About these data: all values are estimated by a machine-learned model of the named method and are neither calculated nor measured. Some random noise has been added.

The short answer is that the surrogate HSE06 pairwise binding energy for an added Au atom on top of the layer and an adsorbed Cr atom in adjacent positions in the monolayer MoTe2 lattice (remark: all defects neutral) is 0.00 eV.
Within surrogate HSE06, the neutral-state binding energy for the Al monovacancy in AlAs (F-43m) after capturing one Co atom in an interstitial position comes to 4.14 eV.
For reference, the surrogate HSE06 pair stabilization energy (energy saved by combining two neutral defects into a neutral complex) for the nearest-neighbour pair of Y substituting for B and interstitial Zn in zinc-blende BAs is about 1.7 eV.
[surrogate HSE06] The pair binding energy (energy of the isolated neutral defects minus that of the neutral pair) for a single S adatom and an extra Mn atom on the monolayer in adjacent positions in the monolayer WS2 lattice is 3.9 eV.
For a system consisting of the Nb-on-Ga substitution next to a single H interstitial in GaSb (F-43m), the surrogate HSE06 neutral-pair binding energy is about 1.55 eV.
As for a complex of Sb at a site normally held by C and the Ti-on-Si substitution at nearest-neighbour separation in 4H-SiC, the binding energy (cost of moving the two defects far apart, all species neutral) with surrogate HSE06 comes out at about 0.81 eV.
As for one P atom in place of a host Si atom adjacent to a vacancy left by a missing Si atom in zircon, ZrSiO4, the neutral complex binding energy with surrogate HSE06 comes out at 4.9 eV.
For the association energy (energy released on pairing, with all species neutral) of one C atom in place of a host O atom and interstitial Zr side by side in α-quartz SiO2, surrogate HSE06 yields about 6.57 eV.
Q: What is the surrogate HSE06 pair binding energy (neutral charge states, negative if unbound) for the first-neighbour pair formed by W occupying one B site and Mn at an interstitial site in cubic BN? A: about 0.7 eV.
For the defect binding energy (pair and separate parts all uncharged, positive means bound) for Ag substituting for Mg adjacent to the Cl interstitial in rock-salt MgO, the surrogate HSE06 value is 0.8 eV.
We consider an extra Co atom between lattice sites adjacent to a vacancy on the B sublattice in BN (P63/mmc), for which the surrogate HSE06 complex binding energy (sum of the two neutral formation energies minus that of the neutral pair) is 8.39 eV.
Method: surrogate HSE06; property: complex binding energy (sum of the two neutral formation energies minus that of the neutral pair); structure: an interstitial Fe atom and a vacancy left by a missing O atom in adjacent positions in the cuprite Cu2O lattice; value: 1.22 eV.
Going by surrogate HSE06, the defect-pair binding energy (all species neutral, positive for attraction) for a complex of Li at a site normally held by Hf and the Ti interstitial at nearest-neighbour separation in polar orthorhombic HfO2 should be 9.2 eV.
The surrogate HSE06 value of the pair stabilization energy (energy saved by combining two neutral defects into a neutral complex) for a single S atom replacing O in the first coordination shell of interstitial Cr in La2O3 is 0.3 eV.
We report the surrogate HSE06 pair binding energy (neutral charge states, negative if unbound) for a defect pair in InGaZnO4 with one Hf atom in an interstitial position next to the La-on-In substitution as about 0.4 eV.
